Machine-learning estimates, not calculations

C2/m BaBiO3(10-1) on Pnma LaYO3(001) | ML-estimated r2SCAN+rVV10 | work of separation: 2.13 J/m²
face-centered cubic Al(100) covered by B1 NdSb(100) | ML-estimated r2SCAN+rVV10 | work of separation: 1.18 J/m²
Fm-3m Cu(110) on Pnnm CuSe2(010) | ML-estimated r2SCAN+rVV10 | work of separation: 2.14 J/m²
cubic K2PdCl6(110) covered by cubic SrTiO3(110) | ML-estimated r2SCAN+rVV10 | work of separation: 0.43 J/m²
P63/mmc MnSb(10-11) on P6/mmm LaCu2(10-11) | ML-estimated r2SCAN+rVV10 | work of separation: 2.15 J/m²
I4/mcm Ta5Si3(101) on F-43m BeSe(110) | ML-estimated r2SCAN+rVV10 (remark: this method failed a lab check: work of separation) | work of separation: 1.33 J/m²
tetragonal WSi2(001) covered by tetragonal Hf3Si2(110) | ML-estimated r2SCAN+rVV10 | work of separation: 4.29 J/m²
orthorhombic Zr2Se(100) covered by B2 NdZn(110) | ML-estimated r2SCAN+rVV10 | work of separation: 1.68 J/m²
hexagonal Hf(10-11) covered by monoclinic MoO2(010) | ML-estimated r2SCAN+rVV10 | work of separation: 3.92 J/m²
cubic ZrC(100) covered by orthorhombic Pt2Ge3(001) | ML-estimated r2SCAN+rVV10 | work of separation: 2.19 J/m²
tetragonal TiAl(001) covered by cubic Pd13Te3(100) | ML-estimated r2SCAN+rVV10 | work of separation: 4.71 J/m²
Au(001) on YAlO3(001) | ML-estimated r2SCAN+rVV10 (remark: this method failed a lab check: a work of adhesion's change between two substrates) | work of separation: 1.02 J/m²
Pm-3m NdHg(111) on P-3m1 PtS2(0001) | ML-estimated r2SCAN+rVV10 (remark: this method failed a lab check: work of separation) | work of separation: 2.06 J/m²
tetragonal InGaAs2(112) [zincblende (110)] covered by tetragonal Nb5Si3(110) | ML-estimated r2SCAN+rVV10 (remark: this method failed a lab check: work of separation) | work of separation: 2.55 J/m²
CoAl(110) on TaN-terminated Ta2N(−12−11) | ML-estimated r2SCAN+rVV10 (remark: this method has passed no lab check, and failed one on pairs that react) | work of separation: 3.93 J/m²
tetragonal Mo2B(001) covered by orthorhombic Ir2Si(100) | ML-estimated r2SCAN+rVV10 | work of separation: 5.44 J/m²
tetragonal FePt(101) covered by cubic Nb3Pt(111) | ML-estimated r2SCAN+rVV10 | work of separation: 3.9 J/m²
F-43m ZnS(110) on R-3m KNdS2(10-11) | ML-estimated r2SCAN+rVV10 | work of separation: 0.33 J/m²
Re(0001) on ZnF2(100) (rutile structure) | ML-estimated r2SCAN+rVV10 (remark: this method has passed no lab check, and failed one on pairs that react) | work of separation: 0.78 J/m²
I41/amd Mo2N(001) on P4/mmm NbRu(101) | ML-estimated r2SCAN+rVV10 | work of separation: 4.47 J/m²
rhombohedral RbLuSe2(0001) covered by orthorhombic Ru5Si3(010) | ML-estimated r2SCAN+rVV10 (remark: this method failed a lab check: work of separation) | work of separation: 0.51 J/m²
tetragonal La2O2Te(103) covered by B1 LiH(100) | ML-estimated r2SCAN+rVV10 | work of separation: 0.44 J/m²
bixbyite Ho2O3(110) covered by tetragonal Sn(101) | ML-estimated r2SCAN+rVV10 (remark: this method failed a lab check: work of separation) | work of separation: 0.89 J/m²
rhombohedral NiS(10-11) covered by orthorhombic CaAg(010) | ML-estimated r2SCAN+rVV10 | work of separation: 2.45 J/m²
tetragonal PdHg(101) covered by orthorhombic Ta5B6(010) | ML-estimated r2SCAN+rVV10 | work of separation: 3.01 J/m²
Pnma PtSi(100) on I-42d CuBSe2(101) | ML-estimated r2SCAN+rVV10 (remark: this method failed a lab check: work of separation) | work of separation: 1.58 J/m²
Pm-3m YMg(100) on Pm-3m TbHg(100) | ML-estimated r2SCAN+rVV10 | work of separation: 2.74 J/m²
triclinic Ca2V2O7(100) covered by orthorhombic BaBr2(100) | ML-estimated r2SCAN+rVV10 | work of separation: 0.66 J/m²
Ce(111) on NaCl(001) | ML-estimated r2SCAN+rVV10 (remark: this method failed a lab check: a work of adhesion's change between two substrates) | work of separation: 0.54 J/m²
tetragonal Ba2ZnN2(001) covered by cubic YPt3(100) | ML-estimated r2SCAN+rVV10 (remark: this method failed a lab check: work of separation) | work of separation: 2.26 J/m²
cubic Pd3Sn(111) covered by monoclinic MoO2(010) | ML-estimated r2SCAN+rVV10 | work of separation: 1.12 J/m²
cubic Mg2Si(110) covered by cubic LaZn(110) | ML-estimated r2SCAN+rVV10 (remark: this method failed a lab check: work of separation) | work of separation: 1.71 J/m²